Estimated by a model fitted to DFT

Q: What does estimated HSE06 give for P on Si's site next to a vacancy of Si in 4H-SiC (remark: shallow levels aren't counted)?
A: The ε(0/-1) − E_V is 1.85 eV.

Q: What does ML-predicted HSE06 give for substitutional Sr on the Ga sublattice beside Mo at a Ga site in β-Ga2O3 (remark: shallow levels aren't counted)?
A: The (0/-1) level measured from the valence band maximum is 3.59 eV.

Task: estimate the ML-HSE06 result for Cl on Te's site next to F on Te's site in zinc-blende CdTe (F-43m) (remark: shallow levels aren't counted).
Answer: (+2/0) level measured from the valence band maximum 1.21 eV

Task: estimate the ML-HSE06 result for Y at a site normally held by Al adjacent to Zr occupying one Al site in corundum (Al2O3) (remark: shallow levels aren't counted).
Answer: transition level for +2/+1 relative to the VBM 0.13 eV

Q: What does ML-estimated HSE06 give for I on O's site next to interstitial Cr in polar orthorhombic HfO2 (remark: shallow levels aren't counted)?
A: The transition level above valence band (0/-1) is 4.95 eV.

Q: What does ML-estimated HSE06 give for a single Fe atom replacing Al directly beside C at a site normally held by N in wurtzite AlN (remark: shallow levels aren't counted)?
A: The -1/-2 thermodynamic level (from VBM) is 4.46 eV.

Q: What does ML-HSE06 give for the Zr_B-Co_i complex in bulk hexagonal BN (remark: shallow levels aren't counted)?
A: The (+3/+2) level measured from the valence band maximum is 0.65 eV.

Task: estimate the ML-predicted HSE06 result for F on N's site next to interstitial Fe in wurtzite GaN (P63mc) (remark: shallow levels aren't counted).
Answer: +2/+1 ionization level above the VBM 2.38 eV

Task: estimate the ML-HSE06 result for a nearest-neighbor pair of Sc in place of one Si atom and a Ga atom occupying an O site in α-quartz SiO2 (P3221) (remark: shallow levels aren't counted).
Answer: transition level for -1/-2 relative to the VBM 6.05 eV

Task: estimate the ML-predicted HSE06 result for interstitial N beside substitutional B on the Ca sublattice in fluorite CaF2 (remark: shallow levels aren't counted).
Answer: transition level above valence band (+2/+1) 3.29 eV

Task: estimate the ML-estimated HSE06 result for Cl occupying one Te site as a nearest neighbour of one Al atom in place of a host Zn atom in ZnTe (F-43m) (remark: shallow levels aren't counted).
Answer: transition level above valence band (+2/0) 1.31 eV

Q: What does ML-predicted HSE06 give for a Cl atom at an interstitial site beside a C interstitial in diamond cubic Si (remark: shallow levels aren't counted)?
A: The E(+1/0) − E_VBM is 0.46 eV.